# Predictions of a model fitted to DFT for possibly hypothetical materials

the BaF₂ (110) (Fm-3m)/BeS (110) (F-43m) interface was studied in ML-r2SCAN+rVV10 (remark: this method failed a lab check), where its W_sep equals 0.63 J/m². Within ML-r2SCAN+rVV10, P63/mmc MoS2(0001) on F-43m GaAs(111)B (remark: this method failed a lab check) is found to have a W_sep of 0.37 J/m². the Ca₂PI (0001) (R-3m)/ZnSe (110) (F-43m) interface was studied in ML-r2SCAN+rVV10 (remark: this method failed a lab check), where its W_sep equals 0.15 J/m². Within ML-r2SCAN+rVV10, the CdS (110) (F-43m)/Hf (0001) (P6₃/mmc) interface (remark: this method failed a lab check) is found to have a W_sep of 2.69 J/m². Within ML-r2SCAN+rVV10, Pm-3m LaCd(110) on Fm-3m NdS(100) (remark: this method failed a lab check) is found to have a W_sep of 1.16 J/m². the Nb₅Te₄ (110) (I4/m)/YScO₃ (001) (Pnma) interface was studied in ML-r2SCAN+rVV10 (remark: this method failed a lab check), where its W_sep equals 0.85 J/m². Within ML-r2SCAN+rVV10, the CuBr (110) (F-43m)/La₂O₃ (110) (Ia-3) interface (remark: this method failed a lab check) is found to have a W_sep of 1.01 J/m². the InSe (0001) (R3m)/K₃Bi (0001) (P6₃/mmc) interface was studied in ML-r2SCAN+rVV10 (remark: this method failed a lab check), where its W_sep equals 0.32 J/m². Within ML-r2SCAN+rVV10, the PtSe₂ (0001) (P-3m1)/LiF (100) (Fm-3m) interface (remark: this method failed a lab check) is found to have a W_sep of 0.25 J/m². Within ML-r2SCAN+rVV10, the ThSe (100) (Fm-3m)/Pd₄Se (001) (P-42₁c) interface (remark: this method failed a lab check) is found to have a W_sep of 3.28 J/m². the BiOI (001) (P4/nmm)/GeS₂ (001) (P2₁/c) interface was studied in ML-r2SCAN+rVV10 (remark: this method failed a lab check), where its W_sep equals 0.16 J/m². Within ML-r2SCAN+rVV10, the Li₃TaO₄ (001) (C2/c)/Ag₃PO₄ (100) (P-43n) interface (remark: this method failed a lab check) is found to have a W_sep of 1.05 J/m². the RuP₂ (010) (Pnnm)/Sr₂Si (001) (Pnma) interface was studied in ML-r2SCAN+rVV10 (remark: this method failed a lab check), where its W_sep equals 1.62 J/m². R-3m RbHoS2(0001) on Cmc21 K2S3(110) was studied in ML-r2SCAN+rVV10 (remark: this method failed a lab check), where its W_sep equals 0.44 J/m². the MgTiO₃ (0001) (R-3)/CaMg₂N₂ (0001) (P-3m1) interface was studied in ML-r2SCAN+rVV10 (remark: this method failed a lab check), where its W_sep equals 1.43 J/m². Within ML-r2SCAN+rVV10, the BaWO₄ (101) (I4₁/a)/CaZn₂P₂ (0001) (P-3m1) interface (remark: this method failed a lab check) is found to have a W_sep of 0.53 J/m².